Task: estimate the ML-r²SCAN result for trigonal ScCo₂YO₆ (space group P31m) (remark: without LO-TO splitting).
Answer: highest-frequency Γ mode without LO–TO splitting 681 cm^-1

Task: estimate the ML-HSE06 + SOC result for the interface of InₓGa₁₋ₓAs (x = 0.125) with aluminum antimonide grown on GaAs(001) (remark: this method failed a lab check).
Answer: ΔE_c (second layer relative to the first layer) 0.15 eV

Q: What does ML-r2SCAN+rVV10 give for bcc cesium(100)/L-Mg₂NF(001) (remark: this method failed a lab check)?
A: The ideal work of separation is 0.21 J/m^2.

Q: What does ML-HSE06 give for monoclinic SnPb₂CaBr₈ (space group P2/m)?
A: The predicted band gap is 3.12 eV.